ML estimates:

formula; theory; remark; Young's modulus (Y) [GPa]
In₀.₀₉Si₀.₉₁ glass; ML-r2SCAN+rVV10; a learned potential made the glass; 96
SiMgBOxNy glass (Si:Mg:B = 89:6:5, O:N = 50:50); ML-r2SCAN+rVV10; a learned potential made the glass; 155
glassy Fe₀.₆₆Al₀.₀₉B₀.₂₅; ML-r2SCAN; "a learned potential made the glass; the modulus is about 15% above a fully relaxed glass's"; 183
BaAlSiZrOxNy glass (Ba:Al:Si:Zr = 30:28:26:16, O:N = 56:44); ML-r2SCAN+rVV10; a learned potential made the glass; 88
amorphous Sn96Ni4 oxide; ML-r2SCAN+rVV10; a learned potential made the glass; 128
amorphous B63Zn37 oxide; ML-r2SCAN+rVV10; a learned potential made the glass; 61
amorphous Sn63Zn14Ga13Si10 oxide; ML-r2SCAN+rVV10; a learned potential made the glass; 117
B–N–H glass (23 at.% B, 26 at.% N and 51 at.% H, mass density 1.892 g cm⁻³); ML-r2SCAN+rVV10; a learned potential made the glass; 113
amorphous Si59C41 at 2.161 g/cm³; ML-r2SCAN+rVV10; a learned potential made the glass; 130
In₀.₃Si₀.₃₇Sb₀.₃₃ glass; ML-r2SCAN+rVV10; a learned potential made the glass; 52.3
Zr₀.₇₉Sc₀.₂₁O₁.₈₉₅ glass; ML-r2SCAN+rVV10; a learned potential made the glass; 141
Nb₀.₁₆C₀.₅N₀.₃₄ glass (mass density 2.755 g cm⁻³); ML-r2SCAN+rVV10; a learned potential made the glass; 311
AlScOxNy glass (Al:Sc = 96:4, O:N = 59:41); ML-r2SCAN+rVV10; a learned potential made the glass; 191
amorphous Ti61B29Si10; ML-r2SCAN; "a learned potential made the glass; the modulus is about 15% above a fully relaxed glass's"; 176
Sn₀.₇₄Ga₀.₁₉W₀.₀₇O₁.₉₇₅ glass; ML-r2SCAN+rVV10; a learned potential made the glass; 122
Si₀.₃₆Ga₀.₃₅W₀.₂Sn₀.₀₉O₂.₀₂₅ glass; ML-r2SCAN+rVV10; a learned potential made the glass; 55